Neural-network predictions (not calculations):

ML-r2SCAN+rVV10 gives rhombohedral NaInS2(10-14) on top of NiAs-type RhTe(10-10) (remark: this method failed a lab check) a work of separation of 0.37 J/m².

ML-r2SCAN+rVV10 gives P-3m1 La2O2S(0001) on P21/c TaON(100) (remark: this method failed a lab check) a work of separation of 1.44 J/m².

ML-r2SCAN+rVV10 gives Pnma K2SO4(001) on P-3m1 Ba5Nb4O15(0001) (remark: this method failed a lab check) a work of separation of 0.70 J/m².

ML-r2SCAN+rVV10 gives tetragonal Ba3SiO5(001) on top of cubic Gd2O3(110), lattice match 2 (remark: this method failed a lab check) a work of separation of 1.40 J/m².

ML-r2SCAN+rVV10 predicts that hexagonal Cr2AlC(0001) on top of half-Heusler LiZnP(110) (remark: this method failed a lab check) has a work of separation of 2.86 J/m².

ML-r2SCAN+rVV10 predicts that R-3m CuCrO2(1-102) on I41/a NbO2(100) (remark: this method failed a lab check) has a work of separation of 1.24 J/m².

ML-r2SCAN+rVV10 predicts that fcc Pd(100) on top of cubic C(110) (remark: this method failed a lab check) has a work of separation of 4.66 J/m².

ML-r2SCAN+rVV10 predicts that tetragonal WO3(001) on top of tetragonal Ag2BaGeS4(110) (remark: this method failed a lab check) has a work of separation of 0.56 J/m².

ML-r2SCAN+rVV10 predicts that rhombohedral BiI3(0001) on top of palmierite-type Sr3V2O8(0001) (remark: this method failed a lab check) has a work of separation of 0.24 J/m².

ML-r2SCAN+rVV10 predicts that cubic TiC(100) on top of rhombohedral MgCN2(01-12) (remark: this method failed a lab check) has a work of separation of 0.64 J/m².

ML-r2SCAN+rVV10 gives cubic ZrMo2(110) on top of fcc Au(110), lattice match 2 (remark: this method failed a lab check) a work of separation of 4.09 J/m².

ML-r2SCAN+rVV10 gives orthorhombic Pd3S(001) on top of orthorhombic GeSe(100) (remark: this method failed a lab check) a work of separation of 1.52 J/m².

ML-r2SCAN+rVV10 gives cubic PbS(100) on top of tetragonal YSi2(101) (remark: this method failed a lab check) a work of separation of 1.05 J/m².

ML-r2SCAN+rVV10 predicts that rhombohedral PdCoO2(01-12) on top of rhombohedral BaSnF6(01-12) (remark: this method failed a lab check) has a work of separation of 0.62 J/m².

ML-r2SCAN+rVV10 gives hexagonal CaIn2P2(0001) on top of cubic GaP(111)B (remark: this method failed a lab check) a work of separation of 1.82 J/m².

ML-r2SCAN+rVV10 gives orthorhombic Zn2SnO4(010) [spinel (110)] on top of bcc W(110) (remark: this method failed a lab check) a work of separation of 3.55 J/m².